Values estimated by a neural network for known or invented materials (not first-principles results)

| Compound | Symmetry | System | Functional | E_vac − E_VBM [eV] |
|---|---|---|---|---|
| Li₂NiGe₃O₈ | No. 212 | (211)-oriented surface, from the bulk band edges | ML-HSE | 7.92 |
| TlInF₆ | No. 225 | (100)-oriented surface, from the bulk band edges | ML-HSE | 11.67 |
| MgZrF₆ | No. 148 | (10-11)-oriented surface, from the bulk band edges | ML-HSE | 12.06 |
| Ca₂OsH₆ | No. 225 | (331)-oriented surface, from the bulk band edges | ML-HSE | 5.28 |
| BaBi₂F₆ | No. 2 | (011)-oriented surface, from the bulk band edges | ML-HSE | 5.99 |
| MgWO₄ | No. 141 | (110)-oriented surface, from the bulk band edges | ML-r²SCAN | 8.58 |
| MgGeAs2 | I-42d | (301) surface, from the bulk band edges | ML-r2SCAN+rVV10 | 5.12 |
| ScRhO3 | Ibca | (111) surface, from the bulk band edges | ML-r²SCAN | 5.09 |
| La₃Si₆As₁₁ | No. 100 | (110)-oriented surface, from the bulk band edges | ML-HSE | 4.37 |
| MgCd₂O₃ | No. 164 | (01-11)-oriented surface, from the bulk band edges | ML-r²SCAN | 5.21 |
| RbLaZnTe₃ | No. 12 | (101)-oriented surface, from the bulk band edges | ML-HSE | 5.09 |
| MgTe2 | P43212 | (103) surface, from the bulk band edges | ML-HSE | 5.69 |